Estimates from a network trained on simulations for materials that may not exist (not first-principles results)

| Crystal | Space group | Theory | Resistivity at 300 K [μΩ cm] |
|---|---|---|---|
| ScCo3 | #191 | ML-PBEsol | 36.6 |
| W4Ag6TiCa2 | #13 | ML-r²SCAN | 27.7 |
| Al12Mn3Mg | #65 | ML-PBEsol | 51 |
| Ag2PdCa2 | #71 | ML-PBEsol with spin–orbit coupling | 9.3 |